Estimated by a model fitted to DFT

crystal & space group & case & theory & result \\
\hline
β-Si3N4 & P63/m & Ag on Si's site next to O on N's site & surrogate HSE06 hybrid DFT & pair binding energy for Fermi level in the middle of the gap (positive = bound) 3.33 eV \\
molybdenite (molybdenum(IV) sulfide) & P6$_3$/mmc, No. 194 & Lu$_{\mathrm{Mo}}$-Mo$_{\mathrm{i}}$ complex & ML-predicted HSE06 hybrid DFT & pair binding energy for (Lu$_{\mathrm{Mo}}$-Mo$_{\mathrm{i}}$)$^{0}$ from Lu$_{\mathrm{Mo}}^{-}$ + Mo$_{\mathrm{i}}^{+}$ (positive = bound) 0.61 eV \\
diamond cubic silicon & - & Sb$_{\mathrm{Si}}$-Mn$_{\mathrm{i}}$ complex & estimated HSE06 hybrid DFT & pair binding energy for (Sb$_{\mathrm{Si}}$-Mn$_{\mathrm{i}}$)$^{+}$ from Sb$_{\mathrm{Si}}^{+}$ + Mn$_{\mathrm{i}}^{0}$ (positive = bound) 0.07 eV \\
sapphire (aluminium oxide) & - & Nb$_{\mathrm{Al}}$-Zr$_{\mathrm{Al}}$ complex & estimated HSE06 hybrid DFT & pair binding energy for neutral pair from neutral constituents (positive = bound) 1.24 eV \\
4H-silicon carbide & P6$_3$mc, No. 186 & Sb$_{\mathrm{C}}$-Sc$_{\mathrm{Si}}$ complex & ML-estimated HSE06 hybrid DFT & pair binding energy for Fermi level at the valence band maximum (positive = bound) 1.27 eV \\
monoclinic hafnium dioxide & P2$_1$/c, No. 14 & In$_{\mathrm{Hf}}$-Fe$_{\mathrm{i}}$ complex & ML-predicted HSE06 hybrid DFT & pair binding energy for (In$_{\mathrm{Hf}}$-Fe$_{\mathrm{i}}$)$^{-}$ from In$_{\mathrm{Hf}}^{-}$ + Fe$_{\mathrm{i}}^{0}$ (positive = bound) 0.22 eV \\
h-BN & P63/mmc & S on N's site next to interstitial Cu & ML-estimated HSE06 hybrid DFT & pair binding energy for Fermi level at the conduction band minimum (positive = bound) 1.41 eV \\
hexagonal La2O3 & P-3m1 & Na on La's site next to interstitial C & surrogate HSE06 hybrid DFT & pair binding energy for (Na$_{\mathrm{La}}$-C$_{\mathrm{i}}$)$^{0}$ from Na$_{\mathrm{La}}^{2-}$ + C$_{\mathrm{i}}^{2+}$ (positive = bound) 1.49 eV \\
wurtzite ZnO & - & complex of a carbon atom occupying an oxygen lattice site and a boron atom occupying a zinc lattice site & ML-estimated HSE06 hybrid DFT & pair binding energy for (B$_{\mathrm{Zn}}$-C$_{\mathrm{O}}$)$^{5+}$ from B$_{\mathrm{Zn}}^{+}$ + C$_{\mathrm{O}}^{4+}$ (positive = bound) 0.36 eV \\
disilicon dinitride oxide (Si$_2$N$_2$O) & Cmc2$_1$, No. 36 & Be$_{\mathrm{Si}}$-Cd$_{\mathrm{Si}}$ complex & surrogate HSE06 hybrid DFT & pair binding energy for (Be$_{\mathrm{Si}}$-Cd$_{\mathrm{Si}}$)$^{-}$ from Be$_{\mathrm{Si}}^{-}$ + Cd$_{\mathrm{Si}}^{0}$ (positive = bound) 1.18 eV \\
wurtzite GaN & P63mc & C on N's site next to Ca on Ga's site & ML-HSE06 hybrid DFT & pair binding energy for neutral pair from neutral constituents (positive = bound) 0.76 eV \\
2H-tungsten diselenide & - & F$_{\mathrm{Se}}$-In$_{\mathrm{W}}$ complex & surrogate HSE06 hybrid DFT & pair binding energy for neutral pair from neutral constituents (positive = bound) 1.97 eV \\
zinc-blende SiGe & F-43m & Mg on Si's site next to interstitial Na, an ordered alloy & surrogate HSE06 hybrid DFT & pair binding energy for (Mg$_{\mathrm{Si}}$-Na$_{\mathrm{i}}$)$^{-}$ from Mg$_{\mathrm{Si}}^{2-}$ + Na$_{\mathrm{i}}^{+}$ (positive = bound) 0.87 eV \\
hafnium orthosilicate (HfSiO$_4$) & I4$_1$/amd, No. 141 & C$_{\mathrm{Si}}$-P$_{\mathrm{Si}}$ complex & ML-estimated HSE06 hybrid DFT & pair binding energy for Fermi level in the middle of the gap (positive = bound) 0.1 eV \\
ordered Hf$_{0.5}$Zr$_{0.5}$O$_2$ & Pc, No. 7 & Ge$_{\mathrm{Hf}}$-La$_{\mathrm{Hf}}$ complex, an ordered alloy & estimated HSE06 hybrid DFT & pair binding energy for Fermi level at the host's own trapped hole's level (positive = bound) 0.37 eV \\
α-quartz SiO2 & P3221 & Ca on Si's site next to Ge on Si's site & ML-HSE06 hybrid DFT & pair binding energy for (Ca$_{\mathrm{Si}}$-Ge$_{\mathrm{Si}}$)$^{0}$ from Ca$_{\mathrm{Si}}^{0}$ + Ge$_{\mathrm{Si}}^{0}$ (positive = bound) 0.44 eV \\